## Zr0.6Ta0.4O2.2/InP
ML-r2SCAN with hybrid band edges results
remark: a learned potential made the glass; this method failed a lab check
electron injection barrier: 2.01 eV

## LaPO4/GaN
ML-r2SCAN with hybrid band edges results
remark: a learned potential made the glass; this method failed a lab check
electron injection barrier: 3.39 eV

## amorphous Si0.8Y0.2O1.9 on Si
ML-r2SCAN with hybrid band edges, after melting in r2SCAN results
remark: this method failed a lab check
electron injection barrier: 2.59 eV

## Al0.8Sm0.2O1.5/ML WSe2
ML-r2SCAN with hybrid band edges results
remark: a learned potential made the glass; this method failed a lab check; 4f levels left out
electron injection barrier: 1.75 eV